Surrogate-model predictions for known or invented materials (not first-principles results).

[ML-r2SCAN+rVV10] Au(111) on Ta2O5(110) (B-type pentoxide structure) (remark: this method failed a lab check): work of separation W_sep = 0.74 J m⁻²
[ML-r2SCAN with HSE06's shift] a-SbTeSeS (atomic ratio Sb:Te:Se:S = 25:40:20:15) (remark: a learned potential made the glass; this method failed a lab check): predicted Tauc band gap = 0.81 eV
[ML-hybrid DFT (HSE06)] K₃BiO₃(1 0 0) [P2₁3, No. 198], from the bulk band edges: E_vac − E_VBM = 4.30 eV
[ML-r2SCAN+rVV10] TeWO₆ [Pm, No. 6] (remark: without LO-TO splitting): ω_max(Γ) = 989 cm^-1
[ML-r2SCAN+U] Bi₂InCrO₆ [P2₁/c, No. 14]: hole eff. mass = 2.41 m_e
[ML-r2SCAN+rVV10] Pd₄S(100)/TiNiSn(110) (remark: this method failed a lab check): work of separation W_sep = 3.89 J m⁻²
[ML-r2SCAN+D3] a-GeSiAsTe (atomic ratio Ge:Si:As:Te = 5:3:6:86) (remark: a learned potential made the glass): predicted electronic band gap ignoring tail states = 0.91 eV
[an ML model of the study of a defect (r2SCAN, against HSE06's band edges)] zircon-type HfSiO₄, hydrogen in an interstitial position (remark: further charges may be stable): defect formation energy (DFE) with E_F at the center of the band gap, under defect-favoring growth conditions = 1.84 eV
[ML-r2SCAN with HSE06 band edges] MnNbTe [F4̄3m, No. 216], gallium atom occupying a niobium lattice site, in the growth that favours it most (remark: further charges may be stable): energy of defect formation with the Fermi level at the gap centre = 1.37 eV
[ML-RPBE] Co₉AlGe₂(1 1 3) [P4/mmm, No. 123]: oxygen adsorption energy calculated with the RPBE functional = -0.18 eV
[ML-r2SCAN+rVV10 with HSE06 band edges] 1L-HfS₂/Ru(112̄0) (remark: this method failed a lab check): Schottky barrier height for electrons = 0.63 eV
[ML-r2SCAN with HSE06 band edges] Ni₄B₃/GaN(0001) Schottky junction (remark: this method failed a lab check): Schottky barrier height for electrons = 1.34 eV
[ML-r2SCAN+rVV10] Ga4Sb3P [P-43m], (210) surface, from the bulk band edges: E_vac − E_VBM = 4.59 eV
[ML-r2SCAN+rVV10] amorphous Ge62H31B7 at 2.265 g/cm³ (remark: a learned potential made the glass): Young's modulus E = 94 GPa
[ML-r2SCAN with hybrid band edges] AlO₀.₃₃N₀.₇₈ on a 1L-MoSe₂ substrate (remark: a learned potential made the glass; this method failed a lab check): electron tunneling barrier = 1.25 eV
[ML-r2SCAN+rVV10 with HSE06 band edges] V₂AlC(0001) on NaNO₃(112̄0) (remark: this method failed a lab check): Schottky barrier height for electrons = 1.13 eV
[ML-r2SCAN+rVV10] ZnTe(110)/AgAlS₂(110) (remark: this method failed a lab check): work of separation W_sep = 0.42 J m⁻²
[ML-DFT (r2SCAN)] CuIn5S8 [R-3m], (10-11) surface: E_vac − E_VBM = 5.57 eV
[ML-DFT (r2SCAN)] CaMn9CrCuTe11 [P1]: ε_∞ (r2SCAN) = 9.0
[ML-r2SCAN+rVV10] chalcopyrite BeSnP₂: bulk modulus = 81 GPa
[ML-r2SCAN+rVV10] amorphous Al94La6 oxide (remark: a learned potential made the glass): Young's modulus E = 148 GPa
[ML-r2SCAN+rVV10] AgUTe₂ [P6₃/mmc, No. 194]: effective mass of electrons = 0.59 m_e
[ML-r2SCAN with HSE06 band edges] PtGe₂/c-BN(001) Schottky junction (remark: this method failed a lab check): Schottky barrier height for electrons = 3.20 eV
[ML-hybrid DFT (HSE06)] LiCoSbO₄ [Imma, No. 74]: high-frequency relative permittivity = 3.50
[ML-DFT (r2SCAN)] TiMnCu₄Al₂ [P4/mmm, No. 123]: predicted E_gap = 0.00 eV
[ML-DFT (r2SCAN)] amorphous SiO2/HfO2 with an oxide layer of 75% Ca and 25% Lu (remark: a learned potential made the glass; this method failed a lab check; the HfO2 is largely crystalline): ΔVt = -0.737 V
[ML-r2SCAN+rVV10 with HSE06 band edges] monolayer PtTe2 on TaS2 (remark: this method failed a lab check): Schottky barrier height for electrons = 1.05 eV
[ML-r2SCAN+U] ordered Sr₀.₅Ca₁.₅MnO₄ [Cc, No. 9]: predicted E_gap = 1.43 eV
[ML-r2SCAN+rVV10] a-Hf–Nb–La–O (24.3 at.% Hf, 5.9 at.% Nb, 2.6 at.% La and 67.2 at.% O) (remark: a learned potential made the glass): Young's modulus E = 129 GPa
[ML-r2SCAN+rVV10] ordered Ba₀.₅Sr₁.₅CuO₃ [P4/mmm, No. 123]: average LTC at 300 K excluding isotope scattering, from r2SCAN Boltzmann transport calculations = 5.8 W/mK
[ML-DFT (r2SCAN)] a-Si–B–O–N (39.7 at.% Si, 2.1 at.% B, 9.9 at.% O and 48.4 at.% N) (remark: a learned potential made the glass): static dielectric constant = 7.8
[ML-DFT (r2SCAN)] CuBiS [Pnma, No. 62]: predicted E_gap = 0.00 eV